{"compound": "LiAl(CO3)2", "space_group": "R-3", "method": "ML-DFT-HSE06", "estimated least direct gap [eV]": 7.35}
{"compound": "Rb2Mg3Si3Sn3O16", "space_group": "Pnma", "method": "ML-DFT-HSE06", "estimated least direct gap [eV]": 4.92}
{"compound": "Mg2Nb2VO8", "space_group": "C2/c", "method": "ML-DFT-HSE06", "estimated least direct gap [eV]": 1.89}
{"compound": "BaRa2SrO8", "space_group": "R-3c", "method": "ML-r²SCAN+rVV10", "estimated least direct gap [eV]": 3.05}
{"compound": "RbBeAcF6", "space_group": "P2_1/m", "method": "ML-DFT-HSE06", "estimated least direct gap [eV]": 9.17}
{"compound": "Rb3PuF6", "space_group": "P2_1/c", "method": "ML-r²SCAN+U", "estimated least direct gap [eV]": 2.01}
{"compound": "BaLaDyZrO6", "space_group": "I-4", "method": "ML-DFT-HSE06", "remark": "4f levels left out", "estimated least direct gap [eV]": 5.59}
{"compound": "C26H22N4O2", "space_group": "P-1", "method": "ML-r²SCAN+rVV10", "estimated least direct gap [eV]": 2.21}
{"compound": "SrAc2O4", "space_group": "R-3m", "method": "ML-r²SCAN+U", "estimated least direct gap [eV]": 3.74}
{"compound": "Mg2Co2NiPdO6", "space_group": "P-3m1", "method": "ML-r²SCAN+U", "estimated least direct gap [eV]": 1.49}
{"compound": "Li8HfO6", "space_group": "R-3", "method": "ML-DFT-HSE06", "estimated least direct gap [eV]": 7.06}
{"compound": "CsPN2", "space_group": "C2/c", "method": "ML-DFT-r2SCAN", "estimated least direct gap [eV]": 4.08}
{"compound": "In4C4AsH12ClF12", "space_group": "Cm", "method": "ML-DFT-r2SCAN", "estimated least direct gap [eV]": 2.47}
{"compound": "CuGaS4Se8", "space_group": "P-42m", "method": "ML-DFT-r2SCAN", "estimated least direct gap [eV]": 0.93}
{"compound": "Ba4TeSe2S", "space_group": "Imma", "method": "ML-r²SCAN+rVV10", "estimated least direct gap [eV]": 2.11}
{"compound": "Ca7SeCl12", "space_group": "R-3", "method": "ML-DFT-HSE06", "estimated least direct gap [eV]": 5.71}
{"compound": "NbOBrCl2", "space_group": "I4/mmm", "method": "ML-DFT-HSE06", "estimated least direct gap [eV]": 2.83}
{"compound": "KRbZnSn", "space_group": "Ama2", "method": "ML-DFT-HSE06", "estimated least direct gap [eV]": 0.93}
{"compound": "Ba5Mn4O9", "space_group": "Cmc2_1", "method": "ML-DFT-HSE06", "estimated least direct gap [eV]": 2.77}
{"compound": "Li11Ca2Ga5Al6O24", "space_group": "C2/m", "method": "ML-DFT-r2SCAN", "estimated least direct gap [eV]": 5.11}
{"compound": "Sr9MgHg2Te12", "space_group": "Cmmm", "method": "ML-DFT-HSE06", "estimated least direct gap [eV]": 1.59}
{"compound": "LaMoSe3", "space_group": "Pnma", "method": "ML-r²SCAN+rVV10", "estimated least direct gap [eV]": 0.61}
{"compound": "Mg2Al2S5", "space_group": "P-3m1", "method": "ML-DFT-HSE06", "estimated least direct gap [eV]": 3.17}
{"compound": "Mg2FePaO6", "space_group": "C2/c", "method": "ML-DFT-HSE06", "estimated least direct gap [eV]": 3.85}
{"compound": "ordered GaSb0.25P0.75", "space_group": "I-42m", "method": "ML-r²SCAN+rVV10", "estimated least direct gap [eV]": 1.34}
{"compound": "Si6H5OF", "space_group": "P2_1", "method": "ML-DFT-HSE06", "estimated least direct gap [eV]": 2.88}
{"compound": "Ti3W(AsO4)6", "space_group": "R3", "method": "ML-r²SCAN+U+rVV10", "estimated least direct gap [eV]": 3.28}
{"compound": "Ba2ScCoO6", "space_group": "I4mm", "method": "ML-r²SCAN+U", "estimated least direct gap [eV]": 0.48}
{"compound": "AgGaSeS", "space_group": "Cc", "method": "ML-DFT-HSE06", "estimated least direct gap [eV]": 1.83}
{"compound": "Rb3V2Cl9", "space_group": "P6_3/mmc", "method": "ML-DFT-HSE06", "estimated least direct gap [eV]": 2.78}
{"compound": "NaZnGaF6", "space_group": "P-31c", "method": "ML-DFT-HSE06", "estimated least direct gap [eV]": 7.51}
{"compound": "CeTi2N4", "space_group": "C2/m", "method": "ML-DFT-r2SCAN", "estimated least direct gap [eV]": 0.86}